Estimates, from a fitted model

For each compound: ML-estimated volume per atom [Å³]; ML-estimated Debye temperature [K]
NdSbGa3 | 22 240
I4/mcm CaCe2MnS5 | 22 290
CaGa$_{2}$H$_{16}$B$_{4}$S$_{4}$N$_{4}$ | 12.0 310
Zn$_{2}$Ag$_{6}$H$_{3}$C$_{9}$F | 14.4 230
ReS2N3Cl6 | 23 160
LaPd$_{1.9}$S$_{0.1}$Si$_{2}$ | 18.0 330
P6$_{3}$/mmc CsNi$_{0.08}$Mn$_{0.92}$I$_{3}$ | 41 100
Yb$_{6}$Bi$_{23}$ | 31 120